These calculated values have been blurred a little, so none is exact

When substitutional Se on the S site next to a vacancy left by a missing S atom in 2H-MoS2 [P63/mmc] is calculated with approximate HSE06 (remark: Se_S–v_S(-1) has its parts in two layers; at or just beyond a band edge in HSE06), the thermodynamic charge transition level (-1/-2) from the valence band is 1.55 eV. When the Be_Ga-Sc_Ga pair in wurtzite GaN is calculated with approximate HSE06, the ε(0/-1) above the valence band maximum is 0.25 eV.